Surrogate-model predictions

At the estimated HSE06 level, Ag on Zr's site next to interstitial Zr in monoclinic ZrO2 (P21/c) (remark: shallow levels aren't counted) shows a (2+/3+) level's depth below the conduction band minimum of 4.41 eV.